Estimates, from a fitted model

Each compound, then its ML-estimated thermal conductivity κ [W/(m K)]
Cd1 Sb1 Y1 | 7.0
Zr1.12Ir0.98Sb0.18P0.72 (F-43m) | 4.8
Dy3 Pr1 S6 (P21/m) | 1.5
Fe5 O19 Sm3 Sn2 Sr3 | 2.8
AlSb3 | 12
Zn0.8Be0.2Se | 5.0
AgGaSe0.95S0.05O | 0.77
Fe1 O3 Sb1 | 5.1
Cd0.1Hg0.9Cl2 | 0.49
Al0.56B0.44N | 32
CuCr0.82Sn1.18S4 | 1.2
Li0.9YbIn0.1Se2 | 1.4
CuIn1.64Sn0.36S4 | 1.7
SrZrSe3 | 0.9
F8 Li2 Sm1 Y1 | 3.7
As2 Sr3 | 1.5